Estimates, from a fitted model

Columns: ML-estimated band gap E_g [electronvolts]; ML-estimated atomic volume [Å³]
BiFe<sub>0.91</sub>Ni<sub>0.09</sub>O<sub>3</sub> = 2.25 13.00
Ag2ZnSiSe4 = 2.36 23.7
Cs<sub>2</sub>SnBr<sub>2.9</sub>Cl<sub>3.1</sub> = 3.56 33.3
Zn<sub>2</sub>Cd<sub>2</sub>Sc<sub>3</sub>Nb<sub>3</sub>S<sub>16</sub> = 1.51 21.1
Cr<sub>7</sub>Hf<sub>2</sub>Dy<sub>2</sub>O<sub>28</sub> = 2.23 15.20
LaRbCs<sub>2</sub>Br<sub>6</sub> = 5.32 43.3
Ba<sub>0.99</sub>La<sub>0.01</sub>SnO<sub>3</sub> = 3.30 13.92
Cd<sub>3.8</sub>Zn<sub>0.2</sub>GeSe<sub>6</sub> = 1.79 26.5
C<sub>0.9</sub>O<sub>0.1</sub>F<sub>4</sub> = 5.76 12.82
CaB<sub>4</sub>H<sub>6</sub>S<sub>5</sub> = 3.91 14.78
Li0.35Rb0.15SiPb1.75S4 = 2.24 24.2
InSb<sub>2</sub>Te<sub>4</sub>Br = 0.79 32.0
Bi0.76Sb1.24Te3 = 0.15 32.5
Bi3FeO6 = 2.21 15.15
Na2SrCdSb2 (Pmc21) = 0.76 29.1
K<sub>2</sub>CdP<sub>1.82</sub>As<sub>0.18</sub>O<sub>7</sub> = 5.31 13.96
Dy<sub>7</sub>CsSe<sub>11</sub> = 1.61 28.5
SnMnN<sub>2</sub> = 1.32 12.09
In<sub>2</sub>Rb<sub>3</sub>P<sub>3</sub>O<sub>12</sub> = 4.69 14.42
Ba0.99Sr0.01AgSeF = 2.48 22.2
Mg<sub>0.34</sub>Ga<sub>1.66</sub>O<sub>3</sub> = 5.18 11.13
Bi0.8As1.2Se0.98S0.74Te1.22 = 0.56 26.9
NaInGe<sub>0.02</sub>Sn<sub>0.98</sub>S<sub>4</sub> = 2.46 26.0
Dy<sub>2</sub>SiAg<sub>2</sub>Se<sub>6</sub> = 1.95 23.8
Li3As0.2P0.8 = 1.97 14.96
MoSe1.25S0.75 = 1.67 19.18
EuAg<sub>0.95</sub>OF<sub>0.9</sub>I<sub>0.1</sub> (P4/nmm) = 1.70 16.46
Ag2ScGaSe4 = 1.78 24.2
LiMnP = 1.11 16.19
Ga<sub>0.91</sub>Fe<sub>0.09</sub>Cl<sub>3</sub> = 3.86 27.9
Ni<sub>2</sub>Nb<sub>2</sub>O<sub>7</sub> = 2.57 10.92
Bi<sub>2</sub>Ba<sub>2</sub>Se<sub>5</sub> = 0.88 31.4